Surrogate-model predictions

Calculations on I4/mcm W5Si3(100) on I4/mcm Zr2Si(001) with ML-predicted r²SCAN+rVV10 yield a work of separation (WoS) of 3.62 J/m².
With ML-predicted r²SCAN+rVV10, we obtain for P63/mcm Zr5Si3(0001) on P63/mmc Mg(0001) a work of separation (WoS) of 2.08 J/m².
Calculations on P42/mnm TaO2(110) on Pm-3m ScAl3(111) with ML-predicted r²SCAN+rVV10 yield a work of separation (WoS) of 1.87 J/m².
Calculations on WC-type MoP(10$\bar{1}$0)/tetragonal Ti$_4$O$_5$(100) with ML-predicted r²SCAN+rVV10 yield a work of separation (WoS) of 2.73 J/m².
Calculations on cubic LiZn(100)/tetragonal NbTe$_4$(100) with ML-predicted r²SCAN+rVV10 yield a work of separation (WoS) of 1.25 J/m².
Calculations on Sr(001) on top of NbB(010) (CrB type) with ML-predicted r²SCAN+rVV10 (remark: this method has passed no lab check, and failed one on pairs that react) yield an interfacial cleavage energy of 1.55 J/m².
With ML-predicted r²SCAN+rVV10, we obtain for ilmenite-type CaSnO$_3$(0001)/rhombohedral MgB$_9$N(0001) a work of separation (WoS) of 0.94 J/m².
With ML-predicted r²SCAN+rVV10, we obtain for SiO$_2$(001) [I$\bar{4}$2d]/wurtz-stannite AgCd$_2$GaS$_4$(100) a work of separation (WoS) of 1.69 J/m².